Machine-learning estimates, not calculations

[ML-r2SCAN+rVV10] R-3m LaCuO2(01-12) on Pmc21 ScAlN2(100) [wurtzite (11-20)]: interfacial work of separation = 1.4 J/m²